Estimates from a network trained on simulations for materials that may not exist (not calculations)

La2Sc4As3H6Cl3 (Pmm2, No. 25)
functional: ML-r2SCAN
theoretical density: 4.45 g/cm3

Ni5PtSe8 (I41/amd, No. 141)
functional: ML-r2SCAN
volume dependence of the magnetic moment, ∂ln m/∂ln V: 6.72

LiScRuTe (F-43m, No. 216)
functional: ML-r2SCAN
estimated minimum direct band gap: 0.97 eV

Al2Ga3Cu19Ge4Au3 (P-6m2)
functional: ML-r2SCAN
theoretical density: 9.4 g/cm3